Estimates, from a fitted model

For each compound: ML-estimated lattice contribution to the thermal conductivity [W m⁻¹ K⁻¹]; ML-estimated Young modulus [GPa]; ML-estimated volume modulus [GPa]; ML-estimated Debye temperature Θ_D [K]; ML-estimated mean atomic volume [Å³]
CoSi₃ (P4₂/mnm, No. 136) | 10.5 210 140 608 13.5
Ca4Ba5As10Ni6 | 2.55 70 52 240 24
TmCrSb3 | 2.18 80 79 219 24
CdCr₁.₉₂Ga₀.₀₈S₄ | 6.8 90 100 303 19.1
NbSiRu2 (Fm-3m) | 9.0 320 270 424 13.9
CuB6Cl6 | 2.38 25 19 265 18.4
Lu₀.₉₁Os₄Sb₁₁.₁₇As₀.₈ | 1.53 140 120 268 23
NiSb2Te | 2.63 80 65 217 23